# Properties predicted by machine learning for possibly hypothetical materials

With ML-G0W0 with spin-orbit coupling, we obtain for C11H9NO2Se (P-1, no. 2) an estimated band gap of 4.24 eV.

Calculations on a-SiMgAlTiON (15 at.% Si, 14.6 at.% Mg, 10.7 at.% Al, 2.6 at.% Ti, 40 at.% O and 17.2 at.% N) with ML-r2SCAN meta-GGA (remark: a learned potential made the glass) yield a formation energy of -2.38 eV/atom.

With ML-r2SCAN+rVV10, we obtain for amorphous silicon zirconium boron titanium oxide (Si0.63Zr0.17B0.14Ti0.06O1.93) (remark: a learned potential made the glass) a Young's modulus of 60 GPa.

With ML-r2SCAN meta-GGA, we obtain for a (001)-oriented surface of GdIr3O6 (C2/m, no. 12) an ionization potential of 1.93 eV.

Calculations on the interface of In0.6875Ga0.3125P with In0.375Al0.25Ga0.375P, strained to Si (001) with ML-HSE06 + SOC (remark: this method failed a lab check) yield an electron barrier from the first layer into the second of 0.16 eV.

Calculations on CuAu2TaTe4 (Cmc2_1, no. 36) with ML-r2SCAN meta-GGA yield a formation energy of -0.21 eV/atom.

With ML-r2SCAN meta-GGA, we obtain for LiP3H2N6 (P-42_1m, no. 113) a formation energy of -0.62 eV/atom.

Calculations on LaTaCuSi (Pmmm) with ML-r2SCAN meta-GGA yield a bulk modulus of 105 GPa.

With ML-r2SCAN meta-GGA, we obtain for a (10-11)-oriented surface of silver bismuth disulfide (P3_121, no. 152) (from the bulk band edges) an ionization potential of 5.18 eV.

Calculations on a-Se-Sb-Hf-Ge (29 at.% Sb, 16 at.% Hf and 9 at.% Ge, balance Se) with ML-r2SCAN with HSE06's shift (remark: a learned potential made the glass; this method failed a lab check) yield an estimated Tauc gap of 1.12 eV.

With ML-r2SCAN meta-GGA, we obtain for SrZnSnS4 (I222, no. 23) an electronic permittivity by r2SCAN of 5.13.

Calculations on Sr2HfTcO6 (Fm-3m, no. 225) with ML-HSE06 hybrid DFT yield an estimated band gap of 2.53 eV.